Machine-learning estimates (not calculations):

When a rock-salt TbAs(100)/cubic SiC2N4(100) junction is calculated with ML-r²SCAN+rVV10 (remark: this method failed a lab check), the W_sep is 0.99 J/m2.
When a cubic LaSb(100)/hexagonal WS2(0001) junction is calculated with ML-r²SCAN+rVV10 (remark: this method failed a lab check), the W_sep is 0.40 J/m2.
We ran ML-r²SCAN+rVV10 on a rock-salt MgO(100)/cubic Li3Sb(100) junction, coincidence cell 3 (remark: this method failed a lab check) and found that its W_sep is 0.76 J/m2.
When Im-3m Fe(100) on F-43m SiGe(110) is calculated with ML-r²SCAN+rVV10 (remark: this method failed a lab check), the W_sep is 3.03 J/m2.
When P-6m2 MoP(10-11) on Pm-3m RbHgF3(110) is calculated with ML-r²SCAN+rVV10 (remark: this method failed a lab check), the W_sep is 1.93 J/m2.
When Ibam Ba2ZnBi2(010) on C2/c BiVO4(010) is calculated with ML-r²SCAN+rVV10 (remark: this method failed a lab check), the W_sep is 0.91 J/m2.
When a hexagonal PtSn(10-10)/cubic Si(110) junction is calculated with ML-r²SCAN+rVV10 (remark: this method failed a lab check), the W_sep is 2.10 J/m2.
When Fm-3m ZrO2(110) on Pm-3m BaSnO3(100), fit 2 is calculated with ML-r²SCAN+rVV10 (remark: this method failed a lab check), the W_sep is 2.00 J/m2.
We ran ML-r²SCAN+rVV10 on P-4m2 InGaP2(112) [zincblende (110)] on Pm-3m LaAlO3(100) (remark: this method failed a lab check) and found that its W_sep is 1.04 J/m2.
When a bcc Nb(110)/tetragonal CuGaTe2(110) junction is calculated with ML-r²SCAN+rVV10 (remark: this method failed a lab check), the W_sep is 2.26 J/m2.
We ran ML-r²SCAN+rVV10 on an anti-ThCr2Si2-type Gd2BiO2(101)/hexagonal WSe2(0001) junction (remark: this method failed a lab check) and found that its W_sep is 0.54 J/m2.
We ran ML-r²SCAN+rVV10 on a hexagonal Zr(0001)/cubic TiC(100) junction (remark: this method failed a lab check) and found that its W_sep is 3.73 J/m2.
We ran ML-r²SCAN+rVV10 on a tetragonal BaSrTi2O6(110) [perovskite (100)]/orthorhombic CaH2(100) junction (remark: this method failed a lab check) and found that its W_sep is 1.58 J/m2.
When a cubic BaS(100)/orthorhombic CoAsS(120) junction is calculated with ML-r²SCAN+rVV10 (remark: this method failed a lab check), the W_sep is 0.60 J/m2.
When Pbam Y4C5(100) on P63mc AlN(11-20), fit 2 is calculated with ML-r²SCAN+rVV10 (remark: this method failed a lab check), the W_sep is 1.47 J/m2.
We ran ML-r²SCAN+rVV10 on Fm-3m PbS(110) on P-3m1 SrMg2As2(0001) (remark: this method failed a lab check) and found that its W_sep is 0.78 J/m2.
When I41/amd BaCu2O2(001) on Fd-3m ZnAl2S4(110) is calculated with ML-r²SCAN+rVV10 (remark: this method failed a lab check), the W_sep is 0.92 J/m2.
When a tetragonal ScPO4(110)/scheelite-type ZrGeO4(001) junction is calculated with ML-r²SCAN+rVV10 (remark: this method failed a lab check), the W_sep is 1.03 J/m2.
We ran ML-r²SCAN+rVV10 on a tetragonal NiSi3P4(100)/tetragonal ZrO2(001) junction (remark: this method failed a lab check) and found that its W_sep is 0.93 J/m2.
We ran ML-r²SCAN+rVV10 on an orthorhombic NbB(010)/cementite-type Cr3C(010) junction (remark: this method failed a lab check) and found that its W_sep is 6.06 J/m2.
When a c-BN(110)/kesterite Cu2ZnSnS4(100) junction is calculated with ML-r²SCAN+rVV10 (remark: this method failed a lab check), the W_sep is 0.42 J/m2.
When a cubic Mg3NF3(100)/cubic Lu2O3(110) junction is calculated with ML-r²SCAN+rVV10 (remark: this method failed a lab check), the W_sep is 1.42 J/m2.
When an α2-Ti3Al(10-10)/cubic AlP(111)A junction, coincidence cell 2 is calculated with ML-r²SCAN+rVV10 (remark: this method failed a lab check), the W_sep is 2.93 J/m2.
When a trigonal La2O3(0001)/cubic BaSnO3(110) junction, coincidence cell 2 is calculated with ML-r²SCAN+rVV10 (remark: this method failed a lab check), the W_sep is 1.60 J/m2.
We ran ML-r²SCAN+rVV10 on a fluorite CaF2(110)/cubic PbS(110) junction (remark: this method failed a lab check) and found that its W_sep is 0.48 J/m2.
We ran ML-r²SCAN+rVV10 on a cubic RhSi(110)/orthorhombic V2B3(010) junction (remark: this method failed a lab check) and found that its W_sep is 4.09 J/m2.
When P6/mmm YGa2(10-11) on F-43m BP(111)B, fit 2 is calculated with ML-r²SCAN+rVV10 (remark: this method failed a lab check), the W_sep is 2.18 J/m2.
We ran ML-r²SCAN+rVV10 on a hexagonal Hf5Ge3(10-10)/B2 PrMg(110) junction (remark: this method failed a lab check) and found that its W_sep is 2.64 J/m2.
When P3121 BaZnO2(10-10) on I4/mmm Ba2PbO4(001) is calculated with ML-r²SCAN+rVV10 (remark: this method failed a lab check), the W_sep is 1.51 J/m2.
When a stannite Cu2CdSnTe4(001)/fcc Pt(100) junction is calculated with ML-r²SCAN+rVV10 (remark: this method failed a lab check), the W_sep is 2.38 J/m2.
We ran ML-r²SCAN+rVV10 on a vacancy-ordered double perovskite Cs2ZrCl6(100)/cubic CoGa(110) junction, coincidence cell 2 (remark: this method failed a lab check) and found that its W_sep is 0.21 J/m2.
When F-43m AlP(110) on Cmcm VB(010) is calculated with ML-r²SCAN+rVV10 (remark: this method failed a lab check), the W_sep is 3.27 J/m2.